Estimates, from a fitted model

ML-estimated lattice parameter a [Å]
Ca3DyRhO6 (space group R-3c) 9.47
cubic cobalt lead zinc nitride Co₃Pb₀.₆Zn₀.₄N₀.₉₅ (space group Pm3̄m) 4.493
rhombohedral calcium vanadium copper oxide CaV₂Cu₂O₈ (space group R3̄m) 8.04
cubic KNbTeSe₆ (space group Fd3̄m) 9.86
K3SH (space group Pm-3m) 5.081
cubic Ti-Al-Co-Ni compound Ti₀.₁₇₈₂Al₀.₉₄₉₂Co₀.₆₉₈₁Ni₀.₁₇₄₅ (space group Pm3̄m) 3.266
Pd2Au3 (space group Fm-3m) 4.263
hexagonal LuSiPt₂ (space group P6₂22) 5.906
cubic AgAs₀.₅₁Sb₀.₄₉S₂ (space group Fm3̄m) 6.97
tetragonal palladium aluminum germanide PdAlGe₃ (space group I4mm) 4.611
Zn9Cl2O8F16 (space group R-3) 7.46
hexagonal Y-Ag-Ga compound YAgGa (space group P6̄2m) 7.43
cubic Al-V compound AlV (space group Pm3̄m) 3.028
tetragonal erbium aluminum antimonide Er₂AlSb₃ (space group P4̄m2) 5.249
cubic CrGa₀.₉₆Si₀.₀₄MnCo (space group F4̄3m) 6.206
rhombohedral SiF₃ (space group R3̄c) 7.02
tetragonal Sr₂La₀.₇₅Y₀.₂₅Al₃O₈ (space group P4/mmm) 5.924
cubic Y-Sc-Mn compound YScMn₄ (space group Fd3̄m) 7.24
tetragonal YbBi₂ClS₄ (space group P4/mmm) 4.311
rhombohedral BO (space group R3m) 3.392
tetragonal Sr₀.₂Tb₀.₈PPt₃ (space group I4₁md) 7.86
trigonal Ca₂FeH₈Sr (space group P3̄m1) 6.203
cubic Fe-Cr-Ag compound Fe₂CrAg (space group Fm3̄m) 4.432
cubic GeRe (space group P2₁3) 5.219